Output of a DFT surrogate for possibly hypothetical materials

PdSc (P4/mmm), neutral Pd vacancy (V(Pd)), at the Pd-rich extreme by ML-r²SCAN => net moment change 0.0 μ_B